Approximate values from a learned model for possibly hypothetical materials (not first-principles results)

* interface of β-Al0.5Ga1.5O3 with β-Al1.25Ga0.75O3 on β-Al1.25In0.5Ga0.25O3(010): an ML model of a dielectric-dependent hybrid + spin-orbit coupling (remark: this method failed a lab check) electron barrier from the first layer into the second 0.80 eV
* interface of K0.5Ag0.5Nb0.5Sb0.5O3 with PbZr0.5Ge0.5O3 on CaTiO3(001): an ML model of a dielectric-dependent hybrid + spin-orbit coupling (remark: this method failed a lab check) electron barrier from the first layer into the second -0.25 eV
* interface of SrSn0.25Ti0.75O3 with SrHf0.25Sn0.75O3 on Ba0.5Sr0.5TiO3(001): an ML model of a dielectric-dependent hybrid + spin-orbit coupling (remark: this method failed a lab check) electron barrier from the first layer into the second 1.15 eV
* interface of Ca0.5Pb0.5TiO3 with PbHfO3 on SrTiO3(001): an ML model of a dielectric-dependent hybrid + spin-orbit coupling (remark: this method failed a lab check) electron barrier from the first layer into the second 0.28 eV
* interface of NaNbO3 with Y0.5Bi0.5Al0.25Sc0.75O3 on Y0.5Bi0.5Al0.25Sc0.75O3(001): an ML model of a dielectric-dependent hybrid + spin-orbit coupling (remark: this method failed a lab check) electron barrier from the first layer into the second 1.67 eV
* interface of PbHf0.75Ti0.25O3 with BiSc0.25In0.75O3 on BaHf0.5Ge0.5O3(001): an ML model of a dielectric-dependent hybrid + spin-orbit coupling (remark: this method failed a lab check) electron barrier from the first layer into the second 0.34 eV
* interface of β-Al0.5In0.25Ga1.25O3 with β-AlIn0.5Ga0.5O3 on β-Ga2O3(−201): an ML model of a dielectric-dependent hybrid + spin-orbit coupling (remark: this method failed a lab check) electron barrier from the first layer into the second 0.03 eV
* interface of β-Ga2O3 with β-Al1.25In0.5Ga0.25O3 on β-Al0.25In0.25Ga1.5O3(010): an ML model of a dielectric-dependent hybrid + spin-orbit coupling (remark: this method failed a lab check) electron barrier from the first layer into the second 0.44 eV
* interface of β-Al0.75Ga1.25O3 with β-Al1.5In0.5O3 on β-Al1.5In0.5O3(−201): an ML model of a dielectric-dependent hybrid + spin-orbit coupling (remark: this method failed a lab check) electron barrier from the first layer into the second 0.45 eV
* interface of β-Ga2O3 with β-Al0.75In0.5Ga0.75O3 on β-Al1.5In0.5O3(010): an ML model of a dielectric-dependent hybrid + spin-orbit coupling (remark: this method failed a lab check) electron barrier from the first layer into the second -0.04 eV
* PbZrO3/Ba0.5Pb0.5Sn0.25Ti0.75O3 on SrTiO3(001): an ML model of a dielectric-dependent hybrid + spin-orbit coupling (remark: this method failed a lab check) electron barrier from the first layer into the second -0.70 eV
* interface of β-Al0.75In0.25GaO3 with β-Al1.5In0.25Ga0.25O3 on β-AlIn0.25Ga0.75O3(001): an ML model of a dielectric-dependent hybrid + spin-orbit coupling (remark: this method failed a lab check) electron barrier from the first layer into the second 0.44 eV
* interface of β-AlGaO3 with β-Al0.75In0.5Ga0.75O3 on β-In0.25Ga1.75O3(001): an ML model of a dielectric-dependent hybrid + spin-orbit coupling (remark: this method failed a lab check) electron barrier from the first layer into the second -0.69 eV
* interface of β-Al0.25In0.25Ga1.5O3 with β-AlIn0.25Ga0.75O3 on β-Al0.75Ga1.25O3(010): an ML model of a dielectric-dependent hybrid + spin-orbit coupling (remark: this method failed a lab check) electron barrier from the first layer into the second 0.66 eV
* interface of Y0.5Bi0.5GaO3 with SrSnO3 on BaSn0.25Ti0.75O3(001): an ML model of a dielectric-dependent hybrid + spin-orbit coupling (remark: this method failed a lab check) electron barrier from the first layer into the second -1.28 eV
* interface of β-AlIn0.25Ga0.75O3 with β-Al0.75In0.5Ga0.75O3 on β-Al0.25Ga1.75O3(001): an ML model of a dielectric-dependent hybrid + spin-orbit coupling (remark: this method failed a lab check) electron barrier from the first layer into the second -0.51 eV
* interface of CaSn0.25Ti0.75O3 with KTaO3 on SrTiO3(001): an ML model of a dielectric-dependent hybrid + spin-orbit coupling (remark: this method failed a lab check) electron barrier from the first layer into the second -0.40 eV
* interface of BaHf0.25Sn0.75O3 with SrHfO3 on NdScO3(001): an ML model of a dielectric-dependent hybrid + spin-orbit coupling (remark: this method failed a lab check) electron barrier from the first layer into the second 1.66 eV
* PbTi0.25Ge0.75O3/CaSnO3 on Ba0.5Pb0.5Hf0.75Sn0.25O3(001): an ML model of a dielectric-dependent hybrid + spin-orbit coupling (remark: this method failed a lab check) electron barrier from the first layer into the second 0.47 eV
* interface of YInO3 with LaScO3 on SrZrO3(001): an ML model of a dielectric-dependent hybrid + spin-orbit coupling (remark: this method failed a lab check) electron barrier from the first layer into the second 1.34 eV
* interface of K0.5Na0.5Ta0.25Nb0.75O3 with NaTaO3 on KTaO3(001): an ML model of a dielectric-dependent hybrid + spin-orbit coupling (remark: this method failed a lab check) electron barrier from the first layer into the second 0.79 eV
* Sr0.5Pb0.5SnO3/BaZr0.5Ti0.5O3 on BaTiO3(001): an ML model of a dielectric-dependent hybrid + spin-orbit coupling (remark: this method failed a lab check) electron barrier from the first layer into the second 0.18 eV
* interface of β-Al1.5Ga0.5O3 with β-Al0.75Ga1.25O3 on β-Ga2O3(010): an ML model of a dielectric-dependent hybrid + spin-orbit coupling (remark: this method failed a lab check) electron barrier from the first layer into the second -0.69 eV
* interface of LaAl0.5Lu0.5O3 with KTa0.75Nb0.25O3 on SrHf0.75Ti0.25O3(001): an ML model of a dielectric-dependent hybrid + spin-orbit coupling (remark: this method failed a lab check) electron barrier from the first layer into the second -3.23 eV
* PbTiO3/AgNbO3 on BiAl0.5Sc0.5O3(001): an ML model of a dielectric-dependent hybrid + spin-orbit coupling (remark: this method failed a lab check) electron barrier from the first layer into the second -0.50 eV
* interface of KTaO3 with K0.5Ag0.5Ta0.25Nb0.75O3 on Ba0.5Pb0.5Sn0.5Ti0.5O3(001): an ML model of a dielectric-dependent hybrid + spin-orbit coupling (remark: this method failed a lab check) electron barrier from the first layer into the second -0.55 eV
* β-Al1.25Ga0.75O3/β-Al0.75In0.25GaO3 on β-Ga2O3(001): an ML model of a dielectric-dependent hybrid + spin-orbit coupling (remark: this method failed a lab check) electron barrier from the first layer into the second -0.66 eV
* PbTiO3/LaScO3 on Na0.5Ag0.5NbO3(001): an ML model of a dielectric-dependent hybrid + spin-orbit coupling (remark: this method failed a lab check) electron barrier from the first layer into the second 2.82 eV
* KNbO3/LaLuO3 on KTa0.5Nb0.5O3(001): an ML model of a dielectric-dependent hybrid + spin-orbit coupling (remark: this method failed a lab check) electron barrier from the first layer into the second 3.95 eV
* β-Al0.75In0.25GaO3/β-Al1.5In0.25Ga0.25O3 on β-AlIn0.25Ga0.75O3(−201): an ML model of a dielectric-dependent hybrid + spin-orbit coupling (remark: this method failed a lab check) electron barrier from the first layer into the second 0.49 eV
* SrGeO3/Y0.5Bi0.5Al0.25Lu0.75O3 on SrTiO3(001): an ML model of a dielectric-dependent hybrid + spin-orbit coupling (remark: this method failed a lab check) electron barrier from the first layer into the second 2.79 eV
* CaZrO3/CaTiO3 on NdGaO3(001): an ML model of a dielectric-dependent hybrid + spin-orbit coupling (remark: this method failed a lab check) electron barrier from the first layer into the second -1.86 eV